A fitted model's guesses for real and hypothetical materials (not simulated directly):

Tl on Cd's site in Mg2Cd3TeS4 (space group I-4m2) was studied in an ML model of the study of a defect (r2SCAN+rVV10, against HSE06's band edges, with one trapped carrier's self-interaction removed) (remark: further charges may be stable), where its defect formation enthalpy at mid-gap EF under the growth conditions most favourable to the defect equals 0.7 eV.
A missing sulfur atom (v_S) in Ag₆Ge₃Sb₂PbS₁₃ (space group P1̄) (at the chemical potential limit most favorable to the defect) was studied in ML-r2SCAN with HSE06 band edges (remark: further charges may be stable), where its defect formation energy at mid-gap equals 0.9 eV.
Within ML-r2SCAN+rVV10 with HSE06 band edges, a copper antisite on the selenium site (Cu_Se) in kesterite AgCuZnSnSe₄ (at the chemical potential limit most favorable to the defect) (remark: further charges may be stable) is found to have a defect formation energy at mid-gap of 1.6 eV.
Gallium substituting for zinc (Ga_Zn) in ordered Mg₀.₂₅Zn₀.₇₅Se (space group I4̄2m) (at the chemical potential limit most favorable to the defect) was studied in ML-r2SCAN with HSE06 band edges (remark: further charges may be stable), where its defect formation energy at mid-gap equals -0.2 eV.
Phosphorus substituting for sulfur (P_S) in K₃Y₃AgMg₄GaSe₃S₉ (space group P3) was studied in an ML model of the study of a defect (r2SCAN, against HSE06's band edges, with one trapped carrier's self-interaction removed) (remark: further charges may be stable), where its defect formation enthalpy at mid-gap EF under the growth conditions most favourable to the defect equals 2.1 eV.
Within an ML model of the study of a defect (r2SCAN+rVV10, against HSE06's band edges, with one trapped carrier's self-interaction removed), silver substituting for cadmium (Ag_Cd) in ordered CdSe₀.₇₅S₀.₂₅ (space group Pmn2₁) (remark: further charges may be stable) is found to have a defect formation enthalpy at mid-gap EF under the growth conditions most favourable to the defect of 0.7 eV.
The selenium self-interstitial (Seᵢ) in CaGeSe₂ (space group P4/mmm) (at the chemical potential limit most favorable to the defect) was studied in ML-r2SCAN with HSE06 band edges (remark: further charges may be stable), where its defect formation energy at mid-gap equals 1.7 eV.
Within ML-r2SCAN with HSE06 band edges, interstitial F in In3HfF9 (space group Cc) (in the growth that favours it most) (remark: further charges may be stable) is found to have a defect formation energy at mid-gap of 0.2 eV.